Estimates, from a fitted model

Columns: ML-estimated room-temperature thermal conductivity [W/(m K)]; ML-estimated volume per atom [Å^3]; ML-estimated bulk modulus [GPa]; ML-estimated formation enthalpy [eV/atom]
YAl3GeO8 | 3.81, 11.0, 163, -3.3
CuPF7 | 2.17, 13.2, 15.4, -2.5
TaFe2P12 | 9.8, 14.6, 144, -0.43
Ba0.89K0.11O2 | 1.36, 16.9, 67, -2.1
Cs3Dy3Mn4O20 | 1.79, 16.9, 37.3, -2.1
Mn(ClO3)2 | 2.68, 15.4, 15.0, -0.40
Cs2AgH3 | 1.03, 25, 11.8, -0.21
SrGa4Se7 | 0.70, 25, 40.4, -1.0
SrSbPbS3Cl | 0.62, 26, 32.7, -1.2
Nb2Se3O11 | 2.27, 14.6, 31.0, -1.7
Mg8SiSn3 | 3.84, 25, 44.9, -0.26
SrCS0.12O2.88 | 1.22, 13.2, 60, -2.5
Tl2Zn3Se4 | 0.82, 25, 33.4, -0.65
CsGa2Ag5O6 | 0.89, 16.4, 71, -1.0
CuCr1.71Sn0.29S4 | 1.86, 17.5, 92, -0.77
RbHoTe2 (R-3m) | 1.61, 36, 30.1, -1.6
Cs4Pb0.95Cr0.05Cl6 | 0.329, 38, 12.3, -2.0
Ba2ScMoSe6 | 0.60, 26, 51, -1.5
Ca2ICl3 | 1.88, 32, 18.9, -2.5
CoAlFe2 | 23.4, 11.8, 173, -0.25
Hf3Co3Pt4 | 7.3, 15.3, 218, -0.80
KCrTe2 | 1.88, 29, 35.9, -0.74
Si2Sn3Te6 | 0.68, 31, 27.2, -0.22
CaAlAsO | 5.9, 18.5, 75, -2.1
Mg0.95In0.05 (P6_3/mmc, No. 194) | 73, 23, 36.4, -0.02
Er2Yb2Lu2Si5.7Ge0.3O21 | 4.11, 12.5, 155, -3.5
DyPSe4 (P-1) | 1.71, 26, 33.9, -1.0
Rb3Pb2AuI10 | 0.262, 43, 13.0, -0.9
Mg2Ge0.9Si0.1 | 4.26, 22, 54, -0.35
YSmS2O (P4/nmm, No. 129) | 1.79, 19.9, 94, -2.9
TeSe2 | 1.59, 28, 19.2, -0.03
CaBiPbS3F | 0.92, 23, 47.4, -1.4